Calculated results with some random noise added

approximate HSE06 predicts that titanium at a silicon site beside an oxygen atom occupying a carbon site in 4H-SiC has a +2/+1 thermodynamic level (from VBM) of 1.58 eV. approximate HSE06 gives the first-neighbour pair formed by the C_B substitutional defect and S at a site normally held by N in c-BN (remark: C_B–S_N can rearrange into a lower defect) an energy released by the reaction C_B(+1) + S_N(+1) → C_B–S_N(+2) of -0.57 eV. approximate HSE06 gives the H interstitial and the V_Al defect side by side in wurtzite AlN an energy of the -1/-2 transition below the conduction band bottom of 2.98 eV. approximate HSE06 gives Cu on Zn's site next to Si on Zn's site in wurtzite ZnO a pair binding energy (Cu_Zn(0) + Si_Zn(+2) + e⁻ → Cu_Zn–Si_Zn(+1)) of 0.85 eV. approximate HSE06 gives migration of interstitial zinc in ZrO2 (P21/c) (monoclinic, charge +2) a migration barrier (within the (1 0 0) plane) of 2.21 eV. approximate HSE06 predicts that B on Ga's site next to Ge on Ga's site in wurtzite GaN has a binding energy (positive if they attract) (B_Ga(0) + Ge_Ga(+1) → B_Ga–Ge_Ga(+1)) of -0.25 eV. approximate HSE06 predicts that a vacancy of Hf next to a vacancy of O in monoclinic HfO2 (P21/c) (remark: v_Hf–v_O(-4) may not be converged) has a -3/-4 thermodynamic level below the CBM of 0.35 eV. approximate HSE06 gives Si vacancy in diamond cubic Si (Fd-3m) a +1/0 level relative to the VBM of 0.29 eV. approximate HSE06 gives a vacant Al site beside F on the O site in rhombohedral LaAlO3 (R-3c) (remark: the host may rearrange around F_O–v_Al(+1)) a E(+1/-2) − E_VBM of 0.7 eV. approximate HSE06 gives one La atom in place of a host Hf atom in the first coordination shell of substitutional Sc on the Hf site in HfZrO4 (Pc) (an ordered alloy) (remark: the host may rearrange around La_Hf–Sc_Hf(0)) an energy of the 0/-2 transition above the valence band top of 0.94 eV. approximate HSE06 gives Be at a Ga site paired with In replacing a Ga atom in beta-Ga2O3 an energy lowering upon pairing, Be_Ga(+1) + In_Ga(0) → Be_Ga–In_Ga(+1) of 0.41 eV. approximate r2SCAN gives vacancy-mediated In diffusion in Y2O3 (Ia-3) (bixbyite, on Y's site, paired with a vacancy of Y, charge -3) a migration barrier (in all three dimensions) of 2.91 eV. approximate HSE06 predicts that the 0 state of He atom at an interstitial site in SiO2 (P3221) (α-quartz) has a long-range migration barrier (along [0 0 1]) of 0.51 eV. approximate HSE06 predicts that the Hf_In-Mg_In pair in c-In2O3 has a pair binding energy for a Fermi level at the conduction band's bottom of 0.82 eV. approximate HSE06 predicts that the first-neighbour pair formed by an empty S lattice site and P at a site normally held by S in 2H-MoS2 (P63/mmc) (remark: P_S–v_S(-2) has its parts in two layers) has a depth of the -1/-2 level below the CBM of 1 eV. approximate HSE06 predicts that a tin atom occupying a carbon site next to a hydrogen interstitial in diamond has a distance of the 0/-1 level below the conduction band of 1.92 eV. approximate r2SCAN gives Mo atom at an interstitial site [+1] in bulk 2H-WSe2 (unpaired electrons: 5) a migration barrier (within the (0 0 1) plane) of 0.99 eV. approximate HSE06 gives the Si_Sc-H_i pair in bixbyite Sc2O3 an energy lowering upon pairing, Si_Sc(+1) + H_i(+1) → Si_Sc–H_i(+2) of 0.14 eV. approximate HSE06 predicts that C on Al's site next to Hf on Al's site in alpha-Al2O3 (remark: C_Al–Hf_Al(0) has rearranged away from the named sites) has a transition level above valence band (+2/0) of 4.05 eV. approximate r2SCAN predicts that interstitial Pt, q = 0 in SiGe (ordered zinc-blende) has a hopping barrier for long-range diffusion (in all three dimensions) of 0.06 eV. approximate HSE06 gives an extra H atom between lattice sites directly beside substitutional Si on the Ge site in diamond-cubic Ge (Fd-3m) a binding energy for E_F pinned at mid-gap of -0.03 eV. approximate HSE06 predicts that interstitial Cu with charge +2 in HfSiO4 (zircon-type, unpaired electrons: 1) has a kinetic barrier to long-range diffusion (along [0 0 1]) of 0.24 eV. approximate HSE06 predicts that Al on Si's site next to C on Si's site in β-Si3N4 has a Fermi-level-dependent binding energy at mid-gap of -0.3 eV. approximate HSE06 predicts that Al on Ti's site next to interstitial H in rutile TiO2 (remark: sensitive to the host's soft mode) has an equilibrium binding energy at the host's own trapped electron's level of 0.39 eV.